Machine-learning estimates, not calculations

| Crystal | Space group | System | Method | Remark | Ec − ε(1-/2-) [eV] |
|---|---|---|---|---|---|
| monoclinic hafnia | P2₁/c, monoclinic | v_{O}-B_{Hf} pair | estimated HSE06 | shallow levels aren't counted | 0.63 |